Properties predicted by machine learning for known or invented materials (not simulated directly)

compound  symmetry  system  theory  remark  result
IrAs3(100) [Im-3]/SrGd2O4(001) [Pnma]  -  -  ML-r²SCAN+rVV10 with HSE06 band edges  4f levels left out  valence band offset of IrAs3 with respect to SrGd2O4 3.16 eV
potassium selenide K2Se3  Cmc21, No. 36  (110) facet, from the bulk band edges  ML-HSE06  -  ionization energy 4.75 eV
TaBO4(100) [I41/amd] covered by Sn(101) [I41/amd]  -  -  ML-r²SCAN+rVV10  this method failed a lab check  work of separation 0.58 J m-2
Na2Zn3Ga4Cu18 intermetallic  P2/m, No. 10  -  ML-HSE06  -  estimated band gap 0.00 eV
ScSn6Te8  R-3  -  ML-r²SCAN+rVV10  -  G 8.9 GPa
Ge/AlBO3 interface  -  -  ML-r²SCAN with hybrid band edges  a learned potential made the glass; this method failed a lab check  conduction band discontinuity (barrier for electrons) 3.94 eV
ScRh3(100) [Pm-3m]/BaMg2Bi2(0001) [P-3m1] stack  -  -  ML-r²SCAN+rVV10 with HSE06 band edges  this method failed a lab check  ΦBn 0.32 eV
CdSe0.0625S0.9375–Al0.5625Ga0.4375As0.5Sb0.5 heterointerface (substrate: GaAs(001))  -  -  ML-HSE06 + SOC  this method failed a lab check  valence band offset of CdS0.9375Se0.0625 with respect to Al0.5625Ga0.4375As0.5Sb0.5 -1.70 eV